Estimates only: a machine-learned model predicted what each named method would give, and no value below is a calculation or measurement. Some random noise has been added.

The entry for a Bi–F defect pair (Bi$_\text{Ge}$–F$_\text{i}$) in zinc-blende Si$_{0.5}$Ge$_{0.5}$ (compositionally ordered alloy) records the estimated HSE06 E$_b$ (neutral pair from neutral constituents, energy cost of separating the pair) as 1.4 eV.
Modelling an extra niobium atom between lattice sites bound to the Ga4V complex in diamond-cubic germanium (Fd3̄m) (remark: all defects neutral) with estimated HSE06, one finds that the binding energy of the added interstitial is 2.63 eV.
Turning to a substitutional tellurium atom at the interface that Si(001) forms with WSi$_{2}$ (remark: an idealized interface), the estimated r2SCAN bulk-to-interface transfer energy (dopant energy at the best interface site minus that in the semiconductor) amounts to about -1.94 eV.
Evaluating the E_b (positive = bound) for neutral defects for Ga_Si–Se_Ge in zinc-blende SiGe (long-range-ordered alloy) with estimated HSE06 gives 1.9 eV.
